Surrogate-model predictions

formula & case & functional & result \\
\hline
baddeleyite-type HfO$_2$ & $\mathrm{H_{i}}$-$\mathrm{Ag_{Hf}}$ & ML-predicted DFT-HSE06 & pair binding energy ($\mathrm{Ag_{Hf}}$′′′ + $\mathrm{H_{i}}^{•}$ → ($\mathrm{Ag_{Hf}}$–$\mathrm{H_{i}}$)′′, energy cost of separating the pair) 1.46 eV \\
wurtzite AlN & $\mathrm{P_{Al}}$-$\mathrm{Br_{N}}$ & ML-DFT-HSE06 & pair binding energy ($\mathrm{Br_{N}}^{×}$ + $\mathrm{P_{Al}}$′′ → ($\mathrm{Br_{N}}$–$\mathrm{P_{Al}}$)′′, energy cost of separating the pair) 2.59 eV \\